Machine-learning estimates, not calculations

| formula | method | remark | result |
|---|---|---|---|
| RuAl(110)/4H-type SiC(101̄0) | ML-r2SCAN+rVV10 | this method failed its lab check | ideal work of separation (W_sep) 3.3 J/m2 |
| Pm3̄m VRh₃(100)/Pbam Ru₅Si₃(010) | ML-r2SCAN+rVV10 | - | separation work 5.2 J/m2 |